Ti(0001)/polar orthorhombic ZrO2(100) by ML-r²SCAN+rVV10 with HSE06 band edges (remark: this method failed a lab check) => Schottky barrier Φp 4.61 eV
Rh5RuGa4 (space group Fmmm) by ML-r2SCAN meta-GGA => Re(ε) at 633 nm -1.1
CuS2(100)/cubic GeTe(100) by ML-r²SCAN+rVV10 with HSE06 band edges (remark: this method failed a lab check) => Schottky barrier Φp -0.40 eV
Ag2OsAlTe4 (space group I-4) by ML-r²SCAN+rVV10 => minimum unscreened plasma frequency 1.06 eV